# Estimates from a network trained on simulations for possibly hypothetical materials (not first-principles results)

With ML-r2SCAN meta-GGA, we obtain for monoclinic MgRuAl2 in Cm a bulk modulus of 115 GPa.

Calculations on amorphous tungsten boron silicon oxide (W0.5B0.42Si0.08O2.29) with ML-r²SCAN+rVV10 (remark: a learned potential made the glass) yield a formation energy of -2.3 eV/atom.

With an ML model of a dielectric-dependent hybrid + spin-orbit coupling, we obtain for AgNbO3/AgTaS3, (001) orientation, at the in-plane lattice constant of NdGaO3 (remark: this method failed a lab check) an electron barrier from the first layer into the second of 0.1 eV.

Calculations on Zn migration by the vacancy mechanism in HgZn3Se3S in R3m (charge: 1, path: the easiest) with ML-HSE06 on a learned potential's paths yield a migration barrier of 1.1 eV.

With ML-r2SCAN meta-GGA, we obtain for orthorhombic V3WTa8 in Immm a shear modulus of 68 GPa.

Calculations on amorphous As52La41Y7 oxynitride with 20% N with ML-r2SCAN meta-GGA (remark: a learned potential made the glass) yield a formation energy of -2.5 eV/atom.

Calculations on NbAu2/Si(110), with Sb segregation with ML-r2SCAN meta-GGA yield an interface energy of 1.0 J/m².

Calculations on the (11-20) surface of Zr4GaGeC2 in P-6m2 with ML-r2SCAN meta-GGA yield an adsorption energy of H by r2SCAN of -1.0 eV.

With ML-HSE06 hybrid DFT, we obtain for triclinic W7Te22 in P1 an estimated band gap of 0.9 eV.

Calculations on triclinic CsRb6V2CrF16 in P-1 with ML-r²SCAN+U yield a mean electron effective mass of 33 electron masses.

With ML-r2SCAN meta-GGA, we obtain for Sn and V on each other's sites in triclinic SnVO4 in P-1 (charge: 0) an energy to exchange two nearby atoms of 0.6 eV.

Calculations on the cubic YSe(100)/orthorhombic Gd3GaO6(110) interface with ML-r²SCAN+rVV10 (remark: this method failed a lab check) yield a work of separation of 1.0 J/m².